Estimates for ideal, clean interfaces

With ML-estimated r²SCAN+rVV10, we obtain for Pm-3m LiTl(110) on R-3m KDyS2(10-14) (remark: this method failed a lab check: work of separation) a W_sep of 0.7 J m-2.